1. amorphous Lu2O3 on monolayer MoTe2: ML-r2SCAN with hybrid band edges (remark: a learned potential made the glass; this method failed a lab check) electron barrier 2.56 eV
2. amorphous P2O3 on GaN: ML-r2SCAN with hybrid band edges (remark: a learned potential made the glass; this method failed a lab check) electron barrier 4.64 eV
3. a-B0.6Ga0.4Te1.5/InAs interface: ML-r2SCAN with hybrid band edges (remark: a learned potential made the glass; this method failed a lab check) electron barrier 2.30 eV
4. a-Ca0.6La0.4O1.2/4H-SiC interface: ML-r2SCAN with hybrid band edges (remark: a learned potential made the glass; this method failed a lab check) electron barrier -0.40 eV
5. amorphous Al1O0.33N0.78 on Ge: ML-r2SCAN with hybrid band edges (remark: a learned potential made the glass; this method failed a lab check) electron barrier 1.81 eV
6. a-Ti0.6Zr0.4O2/GaSb interface: ML-r2SCAN with hybrid band edges (remark: a learned potential made the glass; this method failed a lab check) electron barrier 1.01 eV
7. amorphous Ti0.7Ge0.3O2 on GaN: ML-r2SCAN with hybrid band edges (remark: a learned potential made the glass; this method failed a lab check) electron barrier 1.05 eV
8. amorphous Al0.8Si0.2N1.07 on monolayer MoS2: ML-r2SCAN with hybrid band edges (remark: a learned potential made the glass; this method failed a lab check) electron barrier 1.46 eV
9. a-La0.6Zr0.4O1.7/ML MoS2 interface: ML-r2SCAN with hybrid band edges (remark: a learned potential made the glass; this method failed a lab check) electron barrier 3.45 eV
10. amorphous Sc0.6Sn0.4O1.7 on InGaAs2: ML-r2SCAN with hybrid band edges (remark: a learned potential made the glass; this method failed a lab check) electron barrier 1.35 eV
11. a-GeO2/Ge7Sn interface: ML-r2SCAN with hybrid band edges (remark: a learned potential made the glass; this method failed a lab check) electron barrier 1.75 eV
12. amorphous Sc0.9Si0.1O1.55 on GaSb: ML-r2SCAN with hybrid band edges (remark: a learned potential made the glass; this method failed a lab check) electron barrier 2.40 eV
13. amorphous Al1O1.09N0.27 on SiGe3: ML-r2SCAN with hybrid band edges (remark: a learned potential made the glass; this method failed a lab check) electron barrier 2.06 eV
14. a-Sc0.9Hf0.1O1.55/GaN interface: ML-r2SCAN with hybrid band edges (remark: a learned potential made the glass; this method failed a lab check) electron barrier 1.70 eV
15. amorphous In0.9Ca0.1O1.24N0.14 on Si: ML-r2SCAN with hybrid band edges (remark: a learned potential made the glass; this method failed a lab check) electron barrier -1.34 eV
16. a-Zn0.9Al0.1O1.05/InSb interface: ML-r2SCAN with hybrid band edges (remark: a learned potential made the glass; this method failed a lab check) electron barrier 1.01 eV